Calculated results with some random noise added

| Compound | Symmetry | System | Functional | Remark | Result |
|---|---|---|---|---|---|
| 3C-SiC | - | interstitial H atom adjacent to the P_Si substitutional defect | approximate HSE06 | - | equilibrium binding energy at the valence band's top -0.57 eV |
| monoclinic ZrO2 | - | Ge on Zr's site next to interstitial F | approximate HSE06 | Ge_Zr–F_i can rearrange into a lower defect; the host may rearrange around F_i(0); F_i can rearrange into a lower defect | defect-pair binding energy for Ge_Zr(0) + F_i(0) → Ge_Zr–F_i(0) 0.44 eV |
| ferroelectric orthorhombic HfO2 | - | H_i defect and substitutional C on the O site side by side | approximate HSE06 | - | binding energy, neutral complex from neutral partners 3.98 eV |
| MgO | Fm-3m | Li interstitial [+1], rock-salt | approximate HSE06 | - | diffusion barrier (in all three dimensions) 1.39 eV |